Calculated results with some random noise added

{"formula": "cubic InP", "sg": "F-43m", "case": "P-Zn pair (PIn–ZnIn)", "xc": "approximate DFT-HSE06", "binding energy of the complex (positive if bound) for (P(In)–Zn(In))′ from P(In)^× + Zn(In)′ [eV]": 0.14}
{"formula": "beta-Si3N4", "case": "C-Ge pair (CSi–GeSi)", "xc": "approximate DFT-HSE06", "binding energy of the complex (positive if bound) for Fermi energy at the valence band edge [eV]": 0.44}
{"formula": "Si2N2O", "sg": "Cmc2_1", "case": "Al-B pair (AlSi–BSi)", "xc": "approximate DFT-HSE06", "binding energy of the complex (positive if bound) for (Al(Si)–B(Si))^× from Al(Si)^× + B(Si)^× [eV]": 0.37}
{"formula": "α-quartz SiO2", "sg": "P3_221", "case": "B-Sn pair (BSi–SnSi)", "xc": "approximate DFT-HSE06", "(0/1−) level's depth below the conduction band minimum [eV]": 5.57}
{"formula": "2H-AlN", "case": "aluminum–nitrogen divacancy (VAl–VN)", "xc": "approximate DFT-HSE06", "(1−/2−) level relative to the valence band maximum [eV]": 2.69}
{"formula": "YOF", "sg": "R-3m", "case": "Ni interstitial migration, rhombohedral, +2 charge state, unpaired electrons: 2", "xc": "approximate DFT-HSE06", "remark": "In r2SCAN the search met a form with two or more host atoms on other elements' sites, 2.5 eV under the path's top", "migration energy in the (0 0 1) plane [eV]": 2.6}
{"formula": "monoclinic Ga2O3", "case": "C-S pair (CO–SO)", "xc": "approximate DFT-HSE06", "binding energy of the complex (positive if bound) for neutral defects [eV]": 0.91}
{"formula": "h-BN", "sg": "P63/mmc", "case": "B on N's site next to Mg on B's site", "xc": "approximate DFT-HSE06", "remark": "B_N–Mg_B(+3) may not be converged; B_N(+1) may not be converged", "binding energy of the complex (positive if bound) for (B(N)–Mg(B))^••• from B(N)^• + Mg(B)^• + h⁺ [eV]": 7.55}
{"formula": "corundum (Al2O3)", "case": "Si-Zn pair (SiAl–ZnAl)", "xc": "approximate DFT-HSE06", "binding energy of the complex (positive if bound) for neutral defects [eV]": 7.25}
{"formula": "InGaZnO4", "sg": "P2/m", "case": "Si on Ga's site next to a vacancy of Zn, an ordered alloy", "xc": "approximate DFT-HSE06", "remark": "the host may rearrange around Si_Ga–v_Zn(+2); a lower state of Si_Ga–v_Zn(+2) may be missing", "(2+/1−) level's depth below the conduction band minimum [eV]": 2.11}
{"formula": "cubic BAs", "sg": "F-43m", "case": "C on As's site next to a vacancy of B", "xc": "approximate DFT-HSE06", "(1−/2−) level relative to the valence band maximum [eV]": 1.26}
{"formula": "CaF2", "sg": "Fm-3m", "case": "Cr interstitial migration, fluorite-type, +3 charge state, unpaired electrons: 3", "xc": "approximate DFT-r2SCAN", "barrier to long-range migration in three dimensions [eV]": 2.14}
{"formula": "polar orthorhombic HfO2", "sg": "Pca2_1", "case": "N-Y pair (NO–YHf)", "xc": "approximate DFT-HSE06", "(2+/1+) level relative to the valence band maximum [eV]": 2.13}
{"formula": "4H-SiC", "sg": "P6_3mc", "case": "F-P pair (FC–PSi)", "xc": "approximate DFT-HSE06", "binding energy of the complex (positive if bound) for (F(C)–P(Si))^• from F(C)^× + P(Si)^• [eV]": 1.66}
{"formula": "diamond cubic Si", "case": "Au-In pair (AuSi–InSi)", "xc": "approximate DFT-HSE06", "remark": "at or just beyond a band edge in HSE06", "(2+/1+) level relative to the valence band maximum [eV]": -0.27}
{"formula": "wurtzite ZnO", "case": "zinc divacancy (VZn–VZn)", "xc": "approximate DFT-HSE06", "remark": "the host may rearrange around v_Zn–v_Zn(0); the host may rearrange around v_Zn–v_Zn(-1)", "(0/1−) level relative to the valence band maximum [eV]": 0.63}
{"formula": "hexagonal La2O3", "sg": "P-3m1", "case": "F-Sr pair (FO–SrLa)", "xc": "approximate DFT-HSE06", "(0/2−) level relative to the valence band maximum [eV]": 4.51}
{"formula": "ZrO2", "sg": "P2_1/c", "case": "K interstitial migration, monoclinic, +1 charge state", "xc": "approximate DFT-HSE06", "barrier to migration in the [0 1 0] direction [eV]": 2.52}
{"formula": "2H-MoS2", "sg": "P63/mmc", "case": "Se on S's site next to a vacancy of Mo", "xc": "approximate DFT-HSE06", "binding energy of the complex (positive if bound) for (Se(S)–V(Mo))′ from Se(S)^× + V(Mo)′ [eV]": -0.22}
{"formula": "cubic ZnS", "case": "Na-H pair (Na(Zn)–H(i))", "xc": "approximate DFT-HSE06", "binding energy of the complex (positive if bound) for (Na(Zn)–H(i))^× from Na(Zn)′ + H(i)^• [eV]": 0.91}
{"formula": "WSe2", "sg": "P6_3/mmc", "case": "Ag interstitial migration, bulk 2H, +1 charge state", "xc": "approximate DFT-HSE06", "migration energy in the (0 0 1) plane [eV]": 0.27}
{"formula": "HfZrO4", "sg": "Pc", "case": "F on O's site next to W on Hf's site, an ordered alloy", "xc": "approximate DFT-HSE06", "(0/1−) level's depth below the conduction band minimum [eV]": 0.9}
{"formula": "GeO2", "sg": "P3_121", "case": "Br interstitial migration, α-quartz, +1 charge state", "xc": "approximate DFT-HSE06", "barrier to migration in the [0 0 1] direction [eV]": 1.23}
{"formula": "diamond (C)", "case": "Be-Ge pair (BeC–GeC)", "xc": "approximate DFT-HSE06", "remark": "at or just beyond a band edge in HSE06", "(1+/0) level relative to the valence band maximum [eV]": 0.22}
{"formula": "GaP", "sg": "F-43m", "case": "Ar migration by the interstitial mechanism, zinc-blende, charge 0", "xc": "approximate DFT-r2SCAN", "barrier to long-range migration in three dimensions [eV]": 1.71}
{"formula": "cubic Y2O3", "sg": "Ia-3", "case": "Ca-Si pair (CaY–SiY)", "xc": "approximate DFT-HSE06", "binding energy of the complex (positive if bound) for Fermi energy at mid-gap [eV]": 0.49}
{"formula": "wurtzite GaN", "case": "Al-vacancy pair (AlGa–VGa)", "xc": "approximate DFT-HSE06", "binding energy of the complex (positive if bound) for (Al(Ga)–V(Ga))′′′ from Al(Ga)^× + V(Ga)′′′ [eV]": 0.51}
{"formula": "c-In2O3", "case": "F-F pair (F(i)–F(i))", "xc": "approximate DFT-HSE06", "remark": "F_i–F_i can rearrange into a lower defect", "(1−/2−) level relative to the valence band maximum [eV]": 1.13}
{"formula": "ZB GaAs", "case": "Ga-H pair (Ga(As)–H(i))", "xc": "approximate DFT-HSE06", "binding energy of the complex (positive if bound) for Fermi energy at the valence band edge [eV]": 0.88}
{"formula": "zinc-blende ZnSe", "sg": "F-43m", "case": "In on Zn's site next to a vacancy of Se", "xc": "approximate DFT-HSE06", "(1+/1−) level relative to the valence band maximum [eV]": 1.54}